Surrogate-model predictions for materials that may not exist (not calculations):

When FeGeInO$_{6}$ [#102] is calculated with ML-r2SCAN+U, the conduction-band effective mass is 2.16 m0. When Br$_{2}$ClFe [#44] is calculated with ML-r2SCAN+U+rVV10, the conduction-band effective mass is 11.0 m0.